## OsSr on amorphous Al2O3
ML-DFT-r2SCAN results
remark: a learned potential made the glass
unrelaxed W_sep: 2.0 J m-2

## Zr₃Os on a SiO₂ substrate
ML-DFT-r2SCAN results
remark: a learned potential made the glass
unrelaxed W_sep: 2.8 J m-2

## largely disordered PbZr on an Al₂O₃ substrate, with 4.5 interfacial O atoms per nm²
ML-DFT-r2SCAN results
remark: a learned potential made the glass
unrelaxed W_sep: 2.9 J m-2

## CdMo on amorphous Al2O3
ML-DFT-r2SCAN results
remark: a learned potential made the glass
unrelaxed W_sep: 0.6 J m-2

## crystalline ZrTi on a HfSiO₄ substrate, with 2 interfacial O atoms per nm²
ML-DFT-r2SCAN results
remark: a learned potential made the glass
unrelaxed W_sep: 2.9 J m-2

## Mo₃Sc on an Al₂O₃ substrate
ML-DFT-r2SCAN results
remark: a learned potential made the glass
unrelaxed W_sep: 3.3 J m-2

## Ti₃Cu on a HfSiO₄ substrate
ML-DFT-r2SCAN results
remark: a learned potential made the glass
unrelaxed W_sep: 2.7 J m-2

## crystalline MoCd on a HfSiO₄ substrate
ML-DFT-r2SCAN results
remark: a learned potential made the glass
unrelaxed W_sep: 0.9 J m-2

## Ru₃Re on a HfO₂ substrate
ML-DFT-r2SCAN results
remark: a learned potential made the glass
unrelaxed W_sep: 2.1 J m-2

## Si3Zr on amorphous ZrO2
ML-DFT-r2SCAN results
remark: a learned potential made the glass
unrelaxed W_sep: 1.8 J m-2

## Nb₃Sn on a HfO₂ substrate
ML-DFT-r2SCAN results
remark: a learned potential made the glass
unrelaxed W_sep: 1.4 J m-2

## crystalline ZrAlN₂ on an Al₂O₃ substrate, with 7 interfacial O atoms per nm²
ML-DFT-r2SCAN results
remark: a learned potential made the glass
unrelaxed W_sep: 4.4 J m-2

## Nb₃W on a SiO₂ substrate
ML-DFT-r2SCAN results
remark: a learned potential made the glass
unrelaxed W_sep: 2.3 J m-2

## largely disordered AlZr on amorphous HfSiO4
ML-DFT-r2SCAN results
remark: a learned potential made the glass
unrelaxed W_sep: 2.3 J m-2

## crystalline ReV on a HfO₂ substrate, with 2 interfacial O atoms per nm²
ML-DFT-r2SCAN results
remark: a learned potential made the glass
unrelaxed W_sep: 3.0 J m-2

## crystalline AgTi on amorphous HfSiO4
ML-DFT-r2SCAN results
remark: a learned potential made the glass
unrelaxed W_sep: 1.9 J m-2

## Pb₃Zr on a ZrO₂ substrate
ML-DFT-r2SCAN results
remark: a learned potential made the glass
unrelaxed W_sep: 1.1 J m-2

## TaIn on a HfSiO₄ substrate
ML-DFT-r2SCAN results
remark: a learned potential made the glass
unrelaxed W_sep: 0.4 J m-2

## Bi₃Ta on an Al₂O₃ substrate
ML-DFT-r2SCAN results
remark: a learned potential made the glass
unrelaxed W_sep: 0.2 J m-2

## TaPb on a HfSiO₄ substrate
ML-DFT-r2SCAN results
remark: a learned potential made the glass
unrelaxed W_sep: 0.2 J m-2

## BaGa on a ZrO₂ substrate
ML-DFT-r2SCAN results
remark: a learned potential made the glass
unrelaxed W_sep: 2.4 J m-2

## crystalline AlRh on a ZrO₂ substrate
ML-DFT-r2SCAN results
remark: a learned potential made the glass
unrelaxed W_sep: 2.2 J m-2

## SnZn on amorphous Al2O3
ML-DFT-r2SCAN results
remark: a learned potential made the glass
unrelaxed W_sep: 0.5 J m-2

## crystalline W3NbC4 on amorphous ZrO2 with 2 O/nm² between them
ML-DFT-r2SCAN results
remark: a learned potential made the glass
unrelaxed W_sep: 3.3 J m-2